Neural-network predictions for real and hypothetical materials

NaOF2 in Cc, no. 9 by ML-r²SCAN+U -> c-axis hole mass m_h,c 12.7 mₑ